ML-r²SCAN gives Na2CaH4 (I4/mmm, tetragonal) a universal elastic anisotropy (AU) of 0.32.